According to ML-r²SCAN+rVV10 with HSE06 band edges, Li on Zn's site in MgZnSn2As4 [I-4] (remark: further charges may be stable) has a (0/1-) defect level above the top of the valence band of 0.01 eV.
At the ML-r²SCAN+rVV10 level, CsAcSe2 [R-3m] shows an incompressibility of 33.1 GPa.
At the ML-r2SCAN meta-GGA level, MgTiRu3Rh4 [Pm] shows a modulus of rigidity (G) of 111 GPa.
At the ML-r2SCAN meta-GGA level, ordered Sc3Si0.25Ge0.75 [Pmmm] shows a modulus of rigidity (G) of 45.2 GPa.
At the ML-r2SCAN meta-GGA level, amorphous Zr66W30Si4 (remark: a learned potential made the glass; the modulus is about 15% above a fully relaxed glass's) shows a Young's modulus E of 90 GPa.
At the ML-r²SCAN with HSE06 band edges level, La2Sb deposited on AlN (000-1) (remark: this method failed a lab check) shows a φBn of 2.73 eV.
At the ML-HSE06 + spin-orbit coupling level, the In0.125Al0.0625Ga0.8125As/In0.5Al0.5As0.8125P0.1875 heterojunction grown on InAs0.625P0.375(001) (remark: this method failed a lab check) shows a CBO (second layer − the first layer) of 0.47 eV.
At the ML-r2SCAN meta-GGA level, cobalt monocarbide [P6_3/mmc] (remark: without LO-TO splitting) shows a highest Γ-point phonon frequency of 807 cm⁻¹.
At the ML-r²SCAN+U level, Li10Lu2Al5Fe3O20 [Pc] shows an average electron effective mass of 33 m0.
According to ML-r²SCAN+rVV10, amorphous Ag23Se55Te22 (remark: a learned potential made the glass) has a Young's modulus E of 26.6 GPa.
According to ML-HSE06+D3, HgBe7Te8 [Cm] has a predicted Eg of 2.12 eV.
At the ML model of the study of a defect (r²SCAN, against HSE06's band edges) level, the S interstitial (S_i) in barium orthotitanate [I4/mmm] (remark: further charges may be stable) shows a mid-gap defect formation energy in the most favourable chemical-potential limit of 3.57 eV.
According to ML-r2SCAN meta-GGA, a (110)-oriented GdSc6Ga6Pd2 surface [Pnnm] has a workfunction of 3.69 eV.
According to ML-r2SCAN meta-GGA, RuPd3Be16Al4 [P-43m] has a room-temperature resistivity of 20.8 uOhm cm.
According to ML-r²SCAN+rVV10, double-layer CdBr2 (remark: this method failed a lab check) has an ideal work of separation of 0.185 J/m2.
At the ML-r2SCAN meta-GGA level, an isolated Si solute atom in ruthenium [P6_3/mmc] shows an enthalpy of solution from the pure element of -0.48 eV.
According to ML-r2SCAN meta-GGA, NaBaPO4 [Pnma] has a predicted Eg of 5.78 eV.
At the ML-r²SCAN+rVV10 with HSE06 band edges level, Al2O3 (100) [C2/m] on a PbZrO3 (001) [Pbam] substrate shows a VBO (film − the substrate) of -0.56 eV.
At the ML-r2SCAN meta-GGA level, FeAu2Ga6 [Pmmn] shows a modulus of rigidity (G) of 30.6 GPa.
According to ML-r2SCAN meta-GGA, a (111)-oriented HfCoSi4 surface [F-43m] has a surface energy σ of 1.20 J/m2.
According to ML-r2SCAN meta-GGA, crystalline W3Ag on amorphous ZrO2 with 2 O/nm² between them (remark: a learned potential made the glass) has an ideal work of separation with unrelaxed surfaces of 3.01 J/m2.
According to ML-r²SCAN with HSE06 band edges, Mg on Si's site in Bi2MgSiS4 [Pmn21] (remark: further charges may be stable) has a (0/1-) defect level above the top of the valence band of 0.15 eV.
At the ML-r²SCAN+rVV10 level, KRbIn6Ge2Te12 [P-42_1m] shows a predicted Eg of 1.08 eV.
According to ML-r²SCAN+rVV10, YYbCdSb2 [Cmc2_1] has an incompressibility of 56 GPa.